# Estimates from a network trained on simulations for materials that may not exist

With ML-hybrid DFT (HSE06), we obtain for cubic LiBaCoH6 (space group F-43m) an estimated band gap of 4.21 eV.

With ML-hybrid DFT (HSE06), we obtain for trigonal MgGaOSCl (space group P-3m1) an estimated band gap of 3.75 eV.